Approximate values: calculated results with some random noise added.

The short answer is that the approximate HSE06+SOC valence band offset Ev(Zn₀.₇₅Cd₀.₂₅S₀.₈₁₂₅Te₀.₁₈₇₅) − Ev(Al₀.₈₇₅Ga₀.₁₂₅As₀.₉₃₇₅Sb₀.₀₆₂₅) for Zn₀.₇₅Cd₀.₂₅S₀.₈₁₂₅Te₀.₁₈₇₅/Al₀.₈₇₅Ga₀.₁₂₅As₀.₉₃₇₅Sb₀.₀₆₂₅ grown on GaAs(110) is -0.73 eV.
If approximate HSE06+SOC is used for AlSb₀.₅As₀.₅/AlSb₀.₆₈₇₅As₀.₃₁₂₅ grown on InP(110), the resulting valence band offset Ev(AlAs₀.₅Sb₀.₅) − Ev(AlAs₀.₃₁₂₅Sb₀.₆₈₇₅) is -0.2 eV.
The valence band offset Ev(In₀.₆₈₇₅Al₀.₂₅Ga₀.₀₆₂₅As) − Ev(Al₀.₁₈₇₅Ga₀.₈₁₂₅As₀.₆₈₇₅Sb₀.₃₁₂₅) obtained with approximate HSE06+SOC for In₀.₆₈₇₅Al₀.₂₅Ga₀.₀₆₂₅As/Al₀.₁₈₇₅Ga₀.₈₁₂₅As₀.₆₈₇₅Sb₀.₃₁₂₅ grown on GaP₀.₃₁₂₅Sb₀.₆₈₇₅(001) is about -0.40 eV.
Q: What is the approximate HSE06+SOC valence band offset Ev(In₀.₈₇₅Al₀.₁₂₅Sb) − Ev(In₀.₆₈₇₅Ga₀.₃₁₂₅Sb) for Al₀.₁₂₅In₀.₈₇₅Sb/Ga₀.₃₁₂₅In₀.₆₈₇₅Sb grown on In₀.₈₇₅Al₀.₁₂₅Sb(001) (remark: a layer has next to no gap)? A: about 0.0 eV.
The approximate HSE06+SOC value of the valence band offset Ev(AlSb) − Ev(In₀.₀₆₂₅Ga₀.₉₃₇₅As₀.₀₆₂₅Sb₀.₉₃₇₅) for AlSb/In₀.₀₆₂₅Ga₀.₉₃₇₅As₀.₀₆₂₅Sb₀.₉₃₇₅ grown on AlSb(001) is about -0.49 eV.
For Cd₀.₈₇₅Hg₀.₁₂₅S/Cd₀.₃₁₂₅Hg₀.₆₈₇₅S grown on InP(001), the valence band offset Ev(Hg₀.₁₂₅Cd₀.₈₇₅S) − Ev(Hg₀.₆₈₇₅Cd₀.₃₁₂₅S) at the approximate HSE06+SOC level of theory is -0.5 eV.
Going by approximate HSE06+SOC, the valence band offset Ev(In₀.₄₃₇₅Al₀.₅₆₂₅As) − Ev(In₀.₅₆₂₅Ga₀.₄₃₇₅As₀.₉₃₇₅Sb₀.₀₆₂₅) for Al₀.₅₆₂₅In₀.₄₃₇₅As/In₀.₅₆₂₅Ga₀.₄₃₇₅As₀.₉₃₇₅Sb₀.₀₆₂₅ grown on InP(001) should be -0.29 eV.
In the approximate HSE06+SOC description of Al₀.₇₅In₀.₂₅As/Al₀.₈₇₅In₀.₁₂₅As grown on GaAs(001), the valence band offset Ev(In₀.₂₅Al₀.₇₅As) − Ev(In₀.₁₂₅Al₀.₈₇₅As) is about 0.1 eV.
Approximate HSE06+SOC puts the valence band offset Ev(In₀.₁₂₅Ga₀.₈₇₅Sb) − Ev(GaSb) for Ga₀.₈₇₅In₀.₁₂₅Sb/GaSb grown on InAs₀.₆₈₇₅P₀.₃₁₂₅(001) at about 0.19 eV.
For reference, the approximate HSE06+SOC valence band offset Ev(Hg₀.₅₆₂₅Mg₀.₄₃₇₅S₀.₇₅Te₀.₂₅) − Ev(Zn₀.₆₈₇₅Mg₀.₃₁₂₅Se₀.₆₂₅Te₀.₃₇₅) for Hg0.5625Mg0.4375S0.75Te0.25/Zn0.6875Mg0.3125Se0.625Te0.375 on InP(001) is -0.08 eV.
Turning to Zn₀.₈₁₂₅Hg₀.₁₈₇₅S/Ga₀.₆₂₅In₀.₃₇₅P grown on Hg₀.₁₈₇₅Zn₀.₈₁₂₅S(110), the approximate HSE06+SOC valence band offset Ev(Hg₀.₁₈₇₅Zn₀.₈₁₂₅S) − Ev(In₀.₃₇₅Ga₀.₆₂₅P) amounts to about -1.00 eV.
